Estimates from a network trained on simulations for possibly hypothetical materials

Ba3TiSe5(110) (I4/mcm), from the bulk band edges
functional: ML-HSE06
ionisation energy: 4.90 eV

HoRh2Ge2 (I4/mmm)
functional: ML-r2SCAN
bare plasma frequency ω_pl: 4.13 eV

molybdenum dinitride(0001) (P-6m2), from the bulk band edges
functional: ML-HSE06
ionisation energy: 7.12 eV

PdTiAuP2 (I-4m2)
functional: ML-r2SCAN
ΔH_f: -0.52 eV per atom

BiO(NO3) (P21/c)
functional: ML-HSE06
high-frequency relative permittivity: 4.02

Ti5Zr3N8 (R-3m)
functional: ML-r2SCAN
bare plasma frequency ω_pl: 7.01 eV

molybdenum trisulfide (P212121)
functional: ML-r2SCAN
predicted energy gap: 1.28 eV

Pb3TiO5 (P21), at 300 K
functional: ML-r2SCAN
lattice contribution to thermal conductivity in the isotopically pure limit: 1.11 W/(m·K)

amorphous Al26.8Nb5.8Ta3.6O63.8
functional: ML-r²SCAN with HSE06's shift
remark: a learned potential made the glass; this method failed a lab check
predicted Tauc optical gap: 4.48 eV

Al7Cu3NiS2 (P-43m)
functional: ML-r2SCAN
modulus of rigidity: 49 GPa

Mn3V26Cr3 (P-3)
functional: ML-PBEsol+SOC
resistivity ρ at 300 K: 46.3 μΩ cm

amorphous In27.2Sn6.4Zn6.4O60
functional: ML-r²SCAN+rVV10
remark: a learned potential made the glass
E-modulus: 110 GPa

Rb2GdGaSe4(101) (P21/m)
functional: ML-r²SCAN+rVV10
ionisation energy: 4.41 eV

(CSF4)(C2F4)5 (P1)
functional: ML-HSE06
predicted energy gap: 5.20 eV

MgF2 (100) [P42/mnm] covered by BaAg5 (11-21) [P6/mmm], fit 2
functional: ML-r²SCAN+rVV10 with HSE06 band edges
remark: this method failed a lab check
n-type Schottky barrier: 1.98 eV

film of Se (10-10) [P3121] on YVO4 (100) [I41/amd]
functional: ML-r²SCAN+rVV10
remark: this method failed a lab check
ideal work of separation (W_sep): 0.34 J/m2

Mg2CaSe3 (Cc), Ca vacancy, in the growth that favours it most
functional: ML-r²SCAN+rVV10 with HSE06 band edges
remark: further charges may be stable
defect formation energy with E_F halfway between the VBM and CBM: 1.45 eV

amorphous cobalt-lanthanum-nickel-iron (33 at.% Co, 25 at.% La, 23 at.% Ni and 19 at.% Fe)
functional: ML-r2SCAN
remark: a learned potential made the glass; the modulus is about 15% above a fully relaxed glass's
E-modulus: 64 GPa

KxNa1−xNbO3 (x = 0.5)/LaxY1−xScO3 (x = 0.5), pseudomorphic on KTaO3(001)
functional: an ML model of a dielectric-dependent hybrid+SOC
remark: this method failed a lab check
valence band offset (K0.5Na0.5NbO3 relative to La0.5Y0.5ScO3): 0.14 eV

LiNbO2 (0001) [P63/mmc] covered by TiNb3O6 (10-11) [R-3]
functional: ML-r²SCAN+rVV10 with HSE06 band edges
valence band offset (TiNb3O6 relative to LiNbO2): -0.99 eV

largely disordered BeTa/HfO2 stack
functional: ML-r2SCAN
remark: a learned potential made the glass; this method failed a lab check
metal gate effective work function: 3.69 eV

LaCrNiSn2(001) (P4/nmm)
functional: ML-r2SCAN
work function: 3.06 eV

Cu2MgSiTe4 (Cmcm), (110) surface
functional: ML-r2SCAN
ionisation energy: 4.97 eV

crystalline NbAlRu2/HfO2 stack
functional: ML-r2SCAN
remark: a learned potential made the glass
ideal work of separation with unrelaxed surfaces: 2.64 J/m2

Au impurity in Cu at T = 500 K
functional: ML-r2SCAN
Gibbs energy of GB segregation: -0.33 eV

La4Ir9Ga5 (R-3m)
functional: ML-r2SCAN
resistivity ρ at 300 K: 72 μΩ cm

Na3SeF (C2)
functional: ML-r2SCAN
average lattice thermal conductivity κ_L at 300 K without isotope scattering (Boltzmann transport equation, r2SCAN): 1.21 W/(m·K)

CaGdO3 (P21/c), calcium vacancy diffusion, ion charge: 2, path: the easiest
functional: ML-HSE06 on a learned potential's paths
migration barrier E_m: 1.40 eV

LaScO3/NaxAg1−xTaO3 (x = 0.5), pseudomorphic on SrHf0.25Ti0.75O3(001)
functional: an ML model of a dielectric-dependent hybrid+SOC
remark: this method failed a lab check
valence band offset (LaScO3 relative to Na0.5Ag0.5TaO3): -0.44 eV

film of La2O3 (110) [Ia-3] on Au (100) [Fm-3m]
functional: ML-r²SCAN+rVV10
remark: this method failed a lab check
ideal work of separation (W_sep): 0.96 J/m2

Zn impurity in W at T = 650 K
functional: ML-r2SCAN
Gibbs energy of GB segregation: -0.91 eV

film of YB4 (001) [P4/mbm] on YPt3 (100) [Pm-3m]
functional: ML-r²SCAN+rVV10
remark: this method failed a lab check
ideal work of separation (W_sep): 4.84 J/m2